ZrSnSiO6 (Cccm); ML-r2SCAN shifted to the HSE06 gap; ideal solar cell efficiency for a 0.5 μm thick absorber with direct absorption only 0.0 %
Ta3N2 (Pmn21); ML-DFT-r2SCAN; imaginary part of the interband dielectric function at 1.25 eV 26.4